{"compound": "SrAg2Se2", "space_group": "I4/mmm", "method": "ML-r2SCAN shifted to the HSE06 gap", "α at 589 nm (direct transitions only) [per μm]": 6.2}
{"compound": "Rb2AgH3", "space_group": "C2/c", "method": "ML-r²SCAN", "bandgap (r2SCAN, SOC not included) [eV]": 2.44}
{"compound": "lanthanum orthovanadate", "space_group": "Pbcn", "method": "ML-HSE06", "Δn": 0.087}
{"compound": "KGdO2", "space_group": "C2/c", "method": "ML-r²SCAN", "mean sound speed [km/s]": 3.26}
{"compound": "Hf2Sn", "space_group": "I4/mcm", "system": "neutral Sn vacancy, Sn-rich", "method": "ML-r²SCAN", "unrelaxed E_form [eV]": 3.36}
{"compound": "Sr3GeH2", "space_group": "Cmcm", "method": "ML-r2SCAN shifted to the HSE06 gap + spin-orbit coupling", "α at 589 nm (direct transitions only) [per μm]": 38.9}
{"compound": "Sc2NiPd", "space_group": "Fm-3m", "method": "ML-r²SCAN", "interband contribution to ε2 at 0.75 eV": 9.3}
{"compound": "Ba2Ni4Cu3Ge", "space_group": "P-4m2", "method": "ML-r²SCAN", "minimum unscreened ħω_p over polarizations [eV]": 1.83}
{"compound": "Fe5AuCu4", "space_group": "P4/mmm", "method": "ML-r²SCAN", "dielectric loss factor ε″ at 633 nm wavelength": 14.8}
{"compound": "MgGa2Te4", "space_group": "I-4", "method": "ML-DD-r2SCANH with spin-orbit coupling", "smallest vertical gap relative to the band gap Eg, both from DD-r2SCANH [eV]": 0.244}
{"compound": "Co3In2O2", "space_group": "R-3m", "method": "ML-r²SCAN", "light transmittance τv of a 10 nm layer [%]": 32.1}
{"compound": "ZrV(AsO4)3", "space_group": "R3c", "method": "ML-r2SCAN + spin-orbit coupling", "SOC-corrected r2SCAN band gap [eV]": 2.21}
{"compound": "CaIn2Al4", "space_group": "Cmcm", "method": "ML-r²SCAN", "electronic density of states at the Fermi level N(EF) [per eV per atom]": 0.306}
{"compound": "Ba4MnGa2Se6F4", "space_group": "Cmce", "method": "ML-r²SCAN", "logarithmic derivative of the magnetic moment with respect to volume": 0.07}
{"compound": "calcium molybdenum oxide", "space_group": "Cmcm", "method": "ML-r²SCAN", "conduction-band effective mass along c [m_e]": 2.18}
{"compound": "MgIrPdSn2", "space_group": "P4/nmm", "method": "ML-r²SCAN", "interband contribution to ε2 at 1.5 eV": 23.5}